Estimates, from a fitted model

For each compound: ML-estimated bandgap [electron volts]; ML-estimated thermal conductivity κ [W/(m K)]; ML-estimated formation enthalpy [eV/atom]; ML-estimated coefficient of thermal expansion [10⁻⁶/K]
Sr3Se4: 1.89 1.22 -1.93 15.5
BaS₀.₈Te₀.₂: 3.41 2.92 -2.32 13.6
La₀.₈₆₄Y₀.₀₉₆FeO₃: 2.19 4.46 -2.85 10.2
Cs₃Na₃Nb₂Se₈: 2.34 0.62 -1.23 30.8
Cs₃InTe₃: 2.42 0.479 -1.08 26.9
NdSBO₂: 3.82 3.14 -2.85 10.9
KV₀.₉₅P₀.₀₅H₂O₄: 3.21 1.53 -1.88 26.5
Y2S0.45O2.55: 4.85 7.7 -3.87 9.7
Re₀.₈Al₀.₂Ge₂: 0.46 7.0 -0.09 10.3
AgCrSnS₄: 1.15 0.95 -0.60 10.3
FeOCl₀.₆I₀.₄: 1.99 4.75 -1.29 15.8
LiBa2InS4: 3.16 1.42 -1.77 15.0
Ti₀.₃Ge₀.₇O₂: 3.46 8.3 -2.33 6.4
MnCS₂: 2.71 3.70 -0.37 13.1
LaCs13ZnGa6Se18: 2.67 0.493 -1.31 24.2
ZrO₃: 4.65 6.9 -2.89 8.5
K₀.₉Cs₀.₁AlI₄: 4.26 0.461 -1.15 33.6
Sr4Sn9Ge2O17: 2.50 1.49 -1.99 13.4
Ti₀.₉Hf₀.₁O₂: 3.16 3.86 -3.31 7.1
K₀.₀₈Rb₀.₉₂CuZrSe₃: 0.93 0.85 -1.28 20.0
BaZrSe1.2S1.8: 1.57 1.24 -2.04 12.4
GdLa₄InS₉: 2.19 0.91 -2.17 13.6
Sr₂YTa₀.₄Nb₀.₆O₆: 4.03 2.19 -3.43 8.5
KAlSe₂ (space group #166): 3.44 1.61 -1.36 25.0
EuSCl: 2.05 1.94 -2.35 16.2
Rb1.96K0.04TeBr6: 2.04 0.456 -1.16 38.6
Mg₀.₉₉Ba₀.₀₁Ga₂GeS₆: 3.30 1.60 -0.99 9.0
GaN₀.₉Sb₀.₁: 1.86 23.6 -0.55 4.4
Sr₁.₂Pb₀.₈MnGe₂S₆O: 2.53 0.75 -1.15 10.0
SnS0.33Se1.67: 1.32 3.42 -0.45 12.0
CuIn₀.₆Al₀.₄S₂: 2.09 2.52 -0.78 8.4
InAg(TeO₄)₂: 2.54 3.89 -1.18 8.6